| crystal | method | remark | static dielectric constant |
|---|---|---|---|
| zinc indium tin oxide glass (In/(Zn+In+Sn) = 0.21, Sn/(Zn+In+Sn) = 0.15) | ML-r2SCAN | a learned potential made the glass | 14.3 |
| amorphous Si56Al41Na3 oxide | ML-r2SCAN | a learned potential made the glass | 5.27 |
| amorphous In29Ge26Se33Te12 | ML-r2SCAN | a learned potential made the glass | 26.8 |
| amorphous Sn55Ge25B20 oxide | ML-r2SCAN | a learned potential made the glass | 11.0 |
| GaBiOx glass (Ga:Bi = 53:47) | ML-r2SCAN | a learned potential made the glass | 18.5 |
| hafnium lanthanum oxynitride glass (Hf0.66La0.34O0.822N0.672) | ML-r2SCAN | a learned potential made the glass | 24.7 |
| Sn0.32In0.25Ga0.22Mg0.21Ox glass | ML-r2SCAN | a learned potential made the glass | 13.8 |
| Sn0.36In0.36Ge0.19Al0.09Ox glass | ML-r2SCAN | a learned potential made the glass | 13.6 |
| SiBCH glass (atomic ratio Si:B:C:H = 46:20:18:16, ρ = 2.463 g/cm³) | ML-r2SCAN | a learned potential made the glass | 16.4 |
| Ti0.44Te0.41Sr0.15 glass | ML-r2SCAN | a learned potential made the glass | 17.2 |
| silicon yttrium boron oxynitride glass (Si0.55Y0.26B0.19O1.291N0.323) | ML-r2SCAN | a learned potential made the glass | 8.3 |
| Ti0.56Zn0.27Ge0.17Ox glass | ML-r2SCAN | a learned potential made the glass | 20.3 |
| Ta0.58Si0.3La0.12Ox glass | ML-r2SCAN | a learned potential made the glass | 13.1 |
| Si0.33Ga0.25In0.23Sn0.19Ox glass | ML-r2SCAN | a learned potential made the glass | 9.9 |
| Ge0.85Te0.12Li0.03Ox glass | ML-r2SCAN | a learned potential made the glass | 6.95 |
| amorphous Mo45Ba29Si17Zr9 oxide | ML-r2SCAN | a learned potential made the glass | 11.6 |
| aluminum calcium barium oxynitride glass (Al0.51Ca0.27Ba0.22O0.722N0.355) | ML-r2SCAN | a learned potential made the glass | 13.1 |
| Se0.6P0.25Ge0.15 glass | ML-r2SCAN | a learned potential made the glass | 9.2 |
| Nb0.38In0.34Al0.16Sn0.12Ox glass | ML-r2SCAN | a learned potential made the glass | 17.1 |
| Si0.34Ni0.29Y0.19H0.18 glass (ρ = 2.310 g/cm³) | ML-r2SCAN | a learned potential made the glass | 15.9 |
| Ta0.54Te0.46Ox glass | ML-r2SCAN | a learned potential made the glass | 21.0 |
| SiZrTiOx glass (Si:Zr:Ti = 44:38:18) | ML-r2SCAN | a learned potential made the glass | 11.5 |
| Ti0.77Nb0.19Bi0.04Ox glass | ML-r2SCAN | a learned potential made the glass | 31.4 |
| Ta0.37Si0.32H0.27O0.04 glass (ρ = 2.075 g/cm³) | ML-r2SCAN | a learned potential made the glass | 16.0 |
| aluminum hafnium silicon oxynitride glass (Al0.75Hf0.16Si0.09O1.438N0.125) | ML-r2SCAN | a learned potential made the glass | 10.0 |
| Si0.41P0.36Ge0.23 glass | ML-r2SCAN | a learned potential made the glass | 15.1 |
| amorphous Ge38Te54Se8 | ML-r2SCAN | a learned potential made the glass | 25.9 |
| amorphous N28Ge33H32O7 at 2.627 g/cm³ | ML-r2SCAN | a learned potential made the glass | 10.0 |
| B0.41Al0.36Si0.23Ox glass | ML-r2SCAN | a learned potential made the glass | 4.84 |
| S0.75Ga0.21Al0.04 glass | ML-r2SCAN | a learned potential made the glass | 7.8 |
| Co0.43Se0.39Ag0.18 glass | ML-r2SCAN | a learned potential made the glass | 18.0 |
| HfGeSiZrOx glass (Hf:Ge:Si:Zr = 47:29:12:12) | ML-r2SCAN | a learned potential made the glass | 13.0 |